# Neural-network predictions for possibly hypothetical materials (not simulated directly)

tetragonal neodymium cobalt silicide NdCoSi(111) slab [P4/nmm] by an ML model of the study of adsorption in HSE06+D4 (starting from r2SCAN's structures) => H₂O adsorption energy (HSE06+D4) -1.0 eV
Pt₃In/N-terminated diamond(100) contact by ML-r2SCAN with HSE06 band edges (remark: this method failed a lab check) => Ec − EF at the interface 3.3 eV
1L-MoSSe (S side down) in contact with VN(100) by ML-r2SCAN+rVV10 with HSE06 band edges (remark: this method failed a lab check) => Ec − EF at the interface 0.2 eV
La20Al8PdPt3 [I4/mcm] by ML-r2SCAN meta-GGA => estimated VBM–CBM gap 0.0 eV